Estimated by a model fitted to DFT

Formula & Method & Remark & Result \\
\hline
R-3c AlF3(01-12)/I4/mmm OsAl2(001) stack & ML-estimated r2SCAN+rVV10 & - & work of separation (WoS) 0.68 J m⁻² \\
I4/mmm NbPd3(001) on Fd-3m Si(111) & ML-estimated r2SCAN+rVV10 & this method failed a lab check: work of separation & work of separation (WoS) 3.61 J m⁻² \\
I4/mmm Ba4Sb2O(001) on I41/a CaZnF4(001) & ML-estimated r2SCAN+rVV10 & - & work of separation (WoS) 0.78 J m⁻² \\
Fd-3m Ge(100)/Fm-3m RbBr(100) stack & ML-estimated r2SCAN+rVV10 & - & work of separation (WoS) 0.26 J m⁻² \\
I4/mcm Zr2Si(001)/Pm-3m ThRh3(100) stack & ML-estimated r2SCAN+rVV10 & - & work of separation (WoS) 6.09 J m⁻² \\
I4/mmm WSi2(110) on Immm Ti3B4(001) & ML-estimated r2SCAN+rVV10 & - & work of separation (WoS) 3.78 J m⁻² \\
Cmcm SrSn(111) on P-6m2 MoP(10-10) & ML-estimated r2SCAN+rVV10 & - & work of separation (WoS) 1.72 J m⁻² \\
Fm-3m PtSn2(110) on Fm-3m Ag(111) & ML-estimated r2SCAN+rVV10 & - & work of separation (WoS) 1.57 J m⁻² \\
Pnma Ir3Si4(100)/Fd-3m LaRu2(100) stack & ML-estimated r2SCAN+rVV10 & - & work of separation (WoS) 3.93 J m⁻² \\
B-terminated HfB2(0001)/Pb(001) interface & ML-estimated r2SCAN+rVV10 & this method has passed no lab check, and failed one on pairs that react & interfacial cleavage energy 2.02 J m⁻² \\
Fm-3m CoSi2(110)/I4_1/amd Sn(100) stack & ML-estimated r2SCAN+rVV10 & - & work of separation (WoS) 1.75 J m⁻² \\
P4/mbm Ta3B2(100)/P4_2/mnm RuO2(110) stack & ML-estimated r2SCAN+rVV10 & - & work of separation (WoS) 4.96 J m⁻² \\
R-3m HgIn(10-14)/R-3m Sb2Te2Se(0001) stack & ML-estimated r2SCAN+rVV10 & this method failed a lab check: work of separation & work of separation (WoS) 0.49 J m⁻² \\
Pm-3n V3Ge(100)/Pnma Co2Si(001) stack & ML-estimated r2SCAN+rVV10 & - & work of separation (WoS) 4.43 J m⁻² \\
Pm-3m TmAu(111)/P6_3/mmc La(0001) stack & ML-estimated r2SCAN+rVV10 & - & work of separation (WoS) 2.23 J m⁻² \\
P6_3/mmc Mg(0001)/Cmc2_1 WP2(010) stack & ML-estimated r2SCAN+rVV10 & - & work of separation (WoS) 1.65 J m⁻² \\
I4/mmm Pt2Si(112)/Cmc2_1 Sr2Nb2O7(010) stack & ML-estimated r2SCAN+rVV10 & this method failed a lab check: work of separation & work of separation (WoS) 0.68 J m⁻² \\
Cmcm ZrSi(010)/F-43m ZnTe(110) stack & ML-estimated r2SCAN+rVV10 & this method failed a lab check: work of separation & work of separation (WoS) 0.68 J m⁻² \\
Pm-3m CoAl(110) on Fd-3m MgCu2(110) & ML-estimated r2SCAN+rVV10 & - & work of separation (WoS) 3.31 J m⁻² \\
R-3m KErTe2(10-14)/F-43m ScNiBi(110) stack & ML-estimated r2SCAN+rVV10 & - & work of separation (WoS) 0.99 J m⁻² \\
Fd-3m Bi2Ir2O7(100)/Fm-3m CdO(100) stack & ML-estimated r2SCAN+rVV10 & this method failed a lab check: work of separation & work of separation (WoS) 0.97 J m⁻² \\
Fm-3m Co2FeAl(100) on P6/mmm CoSn(10-10) & ML-estimated r2SCAN+rVV10 & - & work of separation (WoS) 3.19 J m⁻² \\
Pnnm CaCl2(100) on Fm-3m PbSe(100) & ML-estimated r2SCAN+rVV10 & - & work of separation (WoS) 0.37 J m⁻² \\
Pbam Ti9Se2(100)/P-3m1 ZrTe2(0001) stack & ML-estimated r2SCAN+rVV10 & - & work of separation (WoS) 1.83 J m⁻² \\